Values estimated by a neural network for real and hypothetical materials

Compound  Space group  Theory  Electron polaron effective mass [m_0]
sodium orthophosphate (Na₃PO₄)  C2/c, #15  ML-r²SCAN  1.1
AlZnNa₃Si₂O₈  P2₁2₁2, #18  ML-r²SCAN  0.8
ordered Sr₀.₅Ca₀.₅O  Pnma, #62  ML-r²SCAN  1.1
Ga₂₆TlAs₂₇  F4̄3m, #216  ML-r2SCAN+rVV10 and r2SCAN  0.05
barium titanium trisulfide (BaTiS₃)  Pnma, #62  ML-r²SCAN  0.8
Ag2SnBr4  R32  ML-r2SCAN+rVV10 and r2SCAN  1.2
LaN₂  C2/m, #12  ML-r²SCAN  1.1
Ca₄MgS₅  C2/c, #15  ML-r2SCAN+rVV10 and r2SCAN  0.6
Fe₂Tl₅NpK₂O₁₂  Pca2₁, #29  ML-r²SCAN  4.0
CdRh2Se4  R3  ML-r²SCAN  0.40
gallium orthovanadate (GaVO₄)  C2/m, #12  ML-r²SCAN  12
CsTaZnSiHg2S8  P21  ML-r2SCAN+rVV10 and r2SCAN  1.6
Cs₆OBr₄  R3̄c, #167  ML-r2SCAN+rVV10 and r2SCAN  0.8
MnGe₃O₈  Cmmm, #65  ML-r²SCAN  1.7
beta-K2SO4-type thallous selenate  -  ML-r²SCAN  2.2
CsKSnGePS6  Pc  ML-r2SCAN+rVV10 and r2SCAN  2.7